Surrogate-model predictions

| Crystal | Theory | Remark | Separation work [J/m^2] |
|---|---|---|---|
| VRh₃(100) (Pm3̄m)/CuGaO₂(011̄2) (R3̄m) | estimated r2SCAN+rVV10 | this method failed a lab check: work of separation | 2.24 |